Approximate values: calculated results with some random noise added.

If approximate HSE06+SOC is used for the interface of In0.25Al0.5625Ga0.1875As0.5Sb0.5 with InAs grown on InAs(110), the resulting valence band offset (In0.25Al0.5625Ga0.1875As0.5Sb0.5 relative to InAs) is about 0.3 eV.
For a system consisting of Si0.4375Ge0.5625/Si0.875Sn0.125 on Ge(001), the approximate HSE06+SOC valence band offset (Si0.4375Ge0.5625 relative to Si0.875Sn0.125) is 0.0 eV.
Turning to the interface of KNbO3 with SrZr0.25Ti0.75O3 grown on SrTiO3(001), the approximate dielectric-dependent hybrid+SOC valence band offset (KNbO3 relative to SrZr0.25Ti0.75O3) amounts to 0.0 eV.
In approximate HSE06+SOC, the valence band offset (In0.125Al0.25Ga0.625Sb relative to In0.75Al0.25As0.75Sb0.25) associated with the interface of In0.125Al0.25Ga0.625Sb with In0.75Al0.25As0.75Sb0.25 grown on InAs(001) is about 0.43 eV.
Within approximate HSE06+SOC, the valence band offset (In0.9375Al0.0625As0.1875P0.8125 relative to In0.5Ga0.5As) for the interface of In0.9375Al0.0625As0.1875P0.8125 with In0.5Ga0.5As grown on InP(001) comes to about -0.3 eV.
